{"compound": "CoLa5S8", "space_group": "F-43m", "system": "at 300 K", "method": "ML-r2SCAN+rVV10", "Wigner coherence term as a percentage of total κ_L": 15.3}
{"compound": "tetragonal As6Ca3Ge3Na4", "space_group": "P-4, tetragonal", "system": "at 300 K", "method": "ML-r2SCAN", "Wigner coherence term as a percentage of total κ_L": 20.5}
{"compound": "orthorhombic AuCdKS2", "space_group": "Pcca, orthorhombic", "system": "at 300 K", "method": "ML-r2SCAN+rVV10", "Wigner coherence term as a percentage of total κ_L": 18.7}
{"compound": "monoclinic Ba3P4Tl2", "space_group": "C2/c, monoclinic", "system": "at 300 K", "method": "ML-r2SCAN+rVV10", "Wigner coherence term as a percentage of total κ_L": 12.7}
{"compound": "monoclinic Ge2Hg6O7", "space_group": "C2/m, monoclinic", "system": "at 300 K", "method": "ML-r2SCAN", "Wigner coherence term as a percentage of total κ_L": 15.9}
{"compound": "triclinic B6CaGe3O21PbSr3", "space_group": "P-1, triclinic", "system": "at 300 K", "method": "ML-r2SCAN", "Wigner coherence term as a percentage of total κ_L": 18.5}
{"compound": "Ag2NiSnO4", "space_group": "P2/m", "system": "at 300 K", "method": "ML-r2SCAN+U", "Wigner coherence term as a percentage of total κ_L": 1.3}
{"compound": "Sr3Fe2O6", "space_group": "I4/mmm", "system": "at 300 K", "method": "ML-r2SCAN", "Wigner coherence term as a percentage of total κ_L": 8.5}
{"compound": "triclinic CeO8Sn3", "space_group": "P-1, triclinic", "system": "at 300 K", "method": "ML-r2SCAN", "Wigner coherence term as a percentage of total κ_L": 6.0}
{"compound": "monoclinic HoScTe3", "space_group": "Pm, monoclinic", "system": "at 300 K", "method": "ML-r2SCAN", "Wigner coherence term as a percentage of total κ_L": 6.7}
{"compound": "monoclinic Cd3Ga2P4", "space_group": "C2/c, monoclinic", "system": "at 300 K", "method": "ML-r2SCAN+rVV10", "Wigner coherence term as a percentage of total κ_L": 8.2}
{"compound": "tetragonal BiNaS2", "space_group": "P-42m, tetragonal", "system": "at 300 K", "method": "ML-r2SCAN", "Wigner coherence term as a percentage of total κ_L": 16.5}
{"compound": "orthorhombic As2BaCaO7", "space_group": "Pnma, orthorhombic", "system": "at 300 K", "method": "ML-r2SCAN", "Wigner coherence term as a percentage of total κ_L": 39.2}
{"compound": "triclinic S2Sb5Se5", "space_group": "P1, triclinic", "system": "at 300 K", "method": "ML-r2SCAN", "Wigner coherence term as a percentage of total κ_L": 27.3}
{"compound": "monoclinic As2Zn", "space_group": "C2/c, monoclinic", "system": "at 300 K", "method": "ML-r2SCAN", "Wigner coherence term as a percentage of total κ_L": 1.0}
{"compound": "monoclinic CuO6SnSr3", "space_group": "C2/c, monoclinic", "system": "at 300 K", "method": "ML-r2SCAN", "Wigner coherence term as a percentage of total κ_L": 10.1}
{"compound": "tetragonal AgAlGeSe4", "space_group": "I-4, tetragonal", "system": "at 300 K", "method": "ML-r2SCAN+rVV10", "Wigner coherence term as a percentage of total κ_L": 3.3}
{"compound": "triclinic Lu3MoO16P2Zr3", "space_group": "P-1, triclinic", "system": "at 300 K", "method": "ML-r2SCAN+U", "Wigner coherence term as a percentage of total κ_L": 11.3}
{"compound": "triclinic Ge5P6Zn3", "space_group": "P-1, triclinic", "system": "at 300 K", "method": "ML-r2SCAN", "Wigner coherence term as a percentage of total κ_L": 1.7}
{"compound": "cubic Ba6Fe4Ni3O24U3", "space_group": "Fm-3m, cubic", "system": "at 300 K", "method": "ML-r2SCAN+U", "Wigner coherence term as a percentage of total κ_L": 16.3}
{"compound": "orthorhombic BeH7KOs", "space_group": "C2221, orthorhombic", "system": "at 300 K", "method": "ML-r2SCAN", "Wigner coherence term as a percentage of total κ_L": 15.9}
{"compound": "orthorhombic NaO4SiY", "space_group": "Pnma, orthorhombic", "system": "at 300 K", "method": "ML-r2SCAN", "Wigner coherence term as a percentage of total κ_L": 6.8}
{"compound": "Th2Pa2O9", "space_group": "P-3m1", "system": "at 300 K", "method": "ML-r2SCAN+U", "Wigner coherence term as a percentage of total κ_L": 7.8}
{"compound": "Ba2LaPuO6", "space_group": "P-43m", "system": "at 300 K", "method": "ML-r2SCAN+U", "Wigner coherence term as a percentage of total κ_L": 26.7}
{"compound": "tetragonal As4BeTe2Zn", "space_group": "I-4, tetragonal", "system": "at 300 K", "method": "ML-r2SCAN", "Wigner coherence term as a percentage of total κ_L": 0.7}
{"compound": "monoclinic CdO5Ti2", "space_group": "C2, monoclinic", "system": "at 300 K", "method": "ML-r2SCAN+U", "Wigner coherence term as a percentage of total κ_L": 27.5}
{"compound": "monoclinic Ba3Cs2S10Sb2Zn2", "space_group": "C2/m, monoclinic", "system": "at 300 K", "method": "ML-r2SCAN+rVV10", "Wigner coherence term as a percentage of total κ_L": 27.1}
{"compound": "orthorhombic Ba2F2PuS3", "space_group": "Pnma, orthorhombic", "system": "at 300 K", "method": "ML-r2SCAN", "Wigner coherence term as a percentage of total κ_L": 7.5}
{"compound": "orthorhombic Al2As4Ga6NP3", "space_group": "Pnnm, orthorhombic", "system": "at 300 K", "method": "ML-r2SCAN+rVV10", "Wigner coherence term as a percentage of total κ_L": 0.6}
{"compound": "CdInPSe", "space_group": "R3m", "system": "at 300 K", "method": "ML-r2SCAN+rVV10", "Wigner coherence term as a percentage of total κ_L": 0.3}
{"compound": "tetragonal GaHfMgO4", "space_group": "P4122, tetragonal", "system": "at 300 K", "method": "ML-r2SCAN+U", "Wigner coherence term as a percentage of total κ_L": 7.4}
{"compound": "tetragonal Mn2O10TiV3", "space_group": "P-4m2, tetragonal", "system": "at 300 K", "method": "ML-r2SCAN+U", "Wigner coherence term as a percentage of total κ_L": 12.7}